NiCu₄C₃ [P6₃/mmc, No. 194], (10-10) face / ML-r2SCAN / workfunction 4.62 eV
Pd₇Ge₂Si [I4/mmm, No. 139] / ML-HSE06 / predicted E_gap 0.00 eV